Estimated by a model fitted to DFT

Task: estimate the ML-estimated r2SCAN+rVV10 result for Cd(0001) deposited on GaPO₄(011̄2) (remark: this method failed a lab check: a work of adhesion's change between two substrates).
Answer: interfacial work of separation 0.32 J/m^2